These notes report only estimates from a machine-learned model of what the named methods would give, not calculations or measurements. Some random noise has been added.

Here the trapping energy (energy released when the neutral cluster binds one more neutral interstitial) for an interstitial Nb atom attached to a vacancy whose nearest neighbours include one S in Ge is given by ML-estimated HSE06 as 2.8 eV.
Within ML-estimated r2SCAN, the best-site segregation energy for interstitial Cl at the boundary between Si(001) and a film of amorphous SiO2 (remark: an idealized interface; a learned potential made the glass) comes to about -2.49 eV.
The ML-estimated HSE06 value of the defect-defect binding energy for the Au interstitial in the first coordination shell of an extra C atom between lattice sites in SiGe, ordered as zinc blende (the real alloy is random) (remark: all defects neutral) is 1.7 eV.
Using ML-estimated HSE06, we find that the total complex binding energy (summed formation energies of the neutral constituents minus that of the neutral cluster) for the vacancy-dopant cluster SnP2V in Ge (Fd-3m) is 3.4 eV.
This section concerns the Co interstitial at the interface of Si(001) with an overlayer of Nb4N5 (relaxed from COD 1539323) (remark: an idealized interface), whose segregation energy (best interface site versus semiconductor bulk, negative values favour pile-up) in ML-estimated r2SCAN is -1.2 eV.
Result for Ga on the Si sublattice in the interfacial region of TaPt2 (relaxed from COD 1523693)/Si(001) (remark: an idealized interface), ML-estimated r2SCAN level, segregation energy: -0.89 eV.
The entry for the first-neighbour pair formed by a substitutional Co atom and an interstitial Li atom in Ge records the ML-estimated HSE06 neutral-pair binding energy as 1.43 eV.
ML-estimated r2SCAN relaxed separation work for a layer of Pb(111) on a substrate of CaMoO4(112) (scheelite structure) with Cl at 6.7 atoms per nm² sandwiched between them (remark: not checked against measurements): about 0.4 J/m².
Note that the ML-estimated r2SCAN interface segregation energy for the BaGe/Si(111) heterointerface hosting a single S atom replacing Si (remark: an idealized interface) is about -3.97 eV.
Method: ML-estimated r2SCAN; property: relaxed work of adhesion; structure: the interface between Al3Sc(111) and WSi2(001) (molybdenum disilicide structure) containing 8.5 atoms of P per square nanometre (remark: not checked against measurements); value: 1.0 J/m².
Evaluating the neutral complex binding energy for the 1NN complex of interstitial Hf with an interstitial Fe atom in SiGe, ordered as zinc blende (the real alloy is random) with ML-estimated HSE06 gives 1.4 eV.
For the 1NN complex of C at a site normally held by La with a single La vacancy in La2O3, we find the ML-estimated HSE06 pair binding energy (neutral charge states, negative if unbound) to be about 4.2 eV.
ML-estimated r2SCAN puts the dopant segregation energy (best interface site relative to the semiconductor interior, negative if the interface is preferred) for the Na interstitial at the plane of contact between IrGa and SiGe(110) (remark: an idealized interface) at -1.3 eV.
